Machine-learning estimates for materials that may not exist.

1. tetragonal CaAg₂La₂ (I4/mmm): ML-DFT-r2SCAN interband part of Im ε(ω) at a photon energy of 5 eV 4.54